Approximate values from a learned model for known or invented materials.

glassy Co69P16Te15 by ML-r2SCAN (remark: a learned potential made the glass; the modulus is about 15% above a fully relaxed glass's) → modulus of elasticity in tension 104 GPa